Surrogate-model predictions

* Au(100) [Fm3̄m] on a Pt₂B(101̄0) [P6₃/mmc] substrate: ML-predicted r²SCAN+rVV10 work of separation 2.64 J/m²
* ZrTe(112̄0) [P6̄m2] on a NiGe(001) [Pnma] substrate: ML-predicted r²SCAN+rVV10 work of separation 1.64 J/m²